ML estimates for materials that may not exist (not first-principles results)

ML-r2SCAN+U predicts that ZnCo3V7GeO16 (Cm) has a formation energy of -2.11 eV/atom.